# Properties predicted by machine learning for real and hypothetical materials (not simulated directly)

Hf2Ga3 on InGaP2(110); ML-r2SCAN meta-GGA; interface energy 0.63 J/m²
As5BeCuSi3 in P1, no. 1, at T = 300 K; ML-r2SCAN meta-GGA; isotopically pure lattice thermal conductivity 29.1 W/(m K)
glassy As13Sb9Te51S27; ML-r2SCAN+rVV10 (remark: a learned potential made the glass); formation energy 0.03 eV/atom
rhombohedral Bi2Se3 (0001) with a face-centered cubic Au (100) overlayer; ML-r2SCAN+rVV10 with HSE06 band edges (remark: this method failed a lab check); electron barrier -0.82 eV
Ag2Al2S3Te in C2/m, no. 12, substitutional vanadium on the Al site; ML-DD-RSH-CAM (remark: further charges may be stable); transition level above valence band (0/-1) 1.65 eV
Ru3Zr on amorphous Al2O3, interfacial oxygen 2 nm⁻²; ML-r2SCAN meta-GGA (remark: a learned potential made the glass); unrelaxed work of separation 2.74 J/m²
cadmium bromide in Pnma, no. 62, interstitial Br (Br_i) diffusion, ion charge: -1, path: the easiest; ML-r2SCAN+rVV10 on a learned potential's paths; migration barrier 0.18 eV
FNbO in P2/m, no. 10; ML-HSE06 hybrid DFT; predicted band gap 0.15 eV
CsS6Sb in Pmn21, no. 31, (010) facet; ML-r2SCAN+rVV10; ionization energy 5.14 eV
amorphous La30Ti29Al21Co20 oxide; ML-r2SCAN meta-GGA (remark: a learned potential made the glass); static dielectric constant 19.1
In (101)/PbWO4 (101) (scheelite structure) interface; ML-r2SCAN+rVV10 with HSE06 band edges; electron barrier 1.56 eV
BaAl4S7 in Pmn21; ML-r2SCAN meta-GGA; bulk modulus 32.1 GPa
GaAsSb (Sb fraction 0.9375)/AlSb heterojunction on a (001) InP substrate; ML-HSE06 + SOC (remark: this method failed a lab check); hole barrier from the first layer into the second 0.42 eV
Ge4Mo3Pd8Ta in P-31m, no. 162, (10-10) facet; ML-r2SCAN meta-GGA; surface energy 1.53 J/m2
interface between Rh2Ge and ZnTe (110); ML-r2SCAN meta-GGA; interface energy 1.00 J/m²
Al0.3125Ga0.6875As0.3125P0.6875/InAlP (In fraction 0.25) heterojunction on a (001) InP substrate; ML-HSE06 + SOC (remark: this method failed a lab check); electron barrier from the first layer into the second -0.02 eV
C15H15F3O in P21, no. 4, F vacancy (Vac_F) diffusion, ion charge: -1, path: the easiest; ML-HSE06 on a learned potential's paths; migration barrier 0.91 eV
SrLaNi2P2 in P-3m1; ML-r2SCAN meta-GGA; plasma frequency 3.48 eV
glassy Si0.84La0.14Y0.02O1.396N0.349; ML-HSE06 hybrid DFT (remark: a learned potential made the glass); predicted gap with tail states 4.70 eV
glassy As7S93; ML-r2SCAN with HSE06's shift (remark: a learned potential made the glass; this method failed a lab check); predicted Tauc gap 2.46 eV
As4AuNi in P2/m, no. 10; ML-r2SCAN meta-GGA; formation energy -0.10 eV/atom
glassy (WO3)0.671(Al2O3)0.22(ZnO)0.11; ML-r2SCAN+rVV10 (remark: a learned potential made the glass); density 4.99 g/cm³
Gd12O20Si in I23, no. 197; ML-r2SCAN meta-GGA; mean linear thermal expansion at 300 K 10.1 ppm/K
VTe2–1L BiOI interface; ML-r2SCAN+rVV10 with HSE06 band edges (remark: this method failed a lab check); electron barrier 0.05 eV